Within ML-r²SCAN+rVV10, P63/mmc La(0001) on top of P42/mnm ZnF2(101) (remark: this method failed a lab check) is found to have an ideal work of separation of 2.42 J m⁻². Within ML-r2SCAN, the (10-13) surface plane of Ba2CaTe3 (space group P-3m1) is found to have a surface formation energy of 0.40 J m⁻².